formula  symmetry  case  method  remark  result
GaCd3P3  Pnma  -  ML-r2SCAN+rVV10  -  estimated band-gap energy 0.38 eV
OsFe5SrO11  P6_3mc  -  ML-r2SCAN  -  ε_inf 7.18
InP/Cd0.375Mg0.625S0.3125Se0.6875 on InP(001)  -  -  ML-HSE06 with spin–orbit coupling  this method failed a lab check  valence band offset of InP with respect to Cd0.375Mg0.625S0.3125Se0.6875 1.01 eV
ordered In0.5Ga0.5F3  P-31c  -  ML-r2SCAN  -  ε_inf 2.27
film of WC-type MoP(0001) on tetragonal NbO2(100)  -  -  ML-r2SCAN+rVV10 with HSE06 band edges  this method failed a lab check  n-type Schottky barrier height 0.50 eV
largely disordered ScV–a-ZrO2 interface  -  -  ML-r2SCAN  a learned potential made the glass; this method failed a lab check  effective work function (EWF) 3.52 eV
Ta2AlC/GaP(110) contact  -  -  ML-r2SCAN with HSE06 band edges  this method failed a lab check  n-type Schottky barrier height 0.89 eV
SrCu2(BO3)2  I-42m  B migration by the interstitial mechanism, charge: 3, path: the easiest  ML-HSE06 on a learned potential's paths  -  activation barrier for hopping 1.08 eV
Co2BaI2O8  R-3  -  ML-r2SCAN+U  without LO-TO splitting  top zone-centre optical mode 771 1/cm
a-SiO2/(B,Sc)Ox/a-HfO2 (interlayer with B:Sc = 50:50 and 3.6×10¹⁴ cations cm⁻²)  -  -  ML-r2SCAN  a learned potential made the glass; this method failed a lab check; the HfO2 is largely crystalline  threshold voltage shift ΔVth -0.173 V
CaCo2SiZn  I4mm  -  ML-r2SCAN  -  bare plasma frequency ωpl 2.68 eV
WTi  Fd-3m  (111) slab  ML-r2SCAN  -  vacuum work function 3.20 eV
Mo2B/6H-SiC(0001) contact  -  -  ML-r2SCAN with HSE06 band edges  this method failed a lab check  n-type Schottky barrier height 0.90 eV
PdPt2Si  P-62m  -  ML-r2SCAN  -  bare plasma frequency ωpl 3.91 eV
PbSr2Ge2  Cmmm  (010) slab  ML-r2SCAN  -  vacuum work function 3.53 eV
Ir5Ti  Cmmm  -  ML-r2SCAN  -  intrinsic resistivity at 300 K 20.3 μΩ-cm
SrSSe  Cc  -  ML-r2SCAN+rVV10  -  effective mass of holes 1.12 m_e
cubic TmMg(110)/orthorhombic GeSe(001) interface, coincidence cell 2  -  -  ML-r2SCAN+rVV10  this method failed a lab check  W_sep 2.23 J/m^2
Yb3Si5/3C-SiC(100) contact  -  -  ML-r2SCAN with HSE06 band edges  this method failed a lab check  n-type Schottky barrier height 0.23 eV
ordered Mg0.8Zn0.2S  I-4m2  (112) slab, from the bulk band edges  ML-r2SCAN+rVV10  -  IP 6.58 eV
WZr–a-ZrO2 interface  -  -  ML-r2SCAN  a learned potential made the glass  unrelaxed work of adhesion 3.81 J/m^2
Fe49B39Nb12 glass  -  -  ML-r2SCAN  a learned potential made the glass  mass density (ρ) 7.13 g/cm^3
GaZn2AgSe4  Pmn2_1  -  ML-r2SCAN  -  electron band mass 0.128 m_e
CaHCl (calcium hydride chloride)  P4/nmm  -  ML-r2SCAN and r2SCAN+rVV10  -  ε_inf 3.47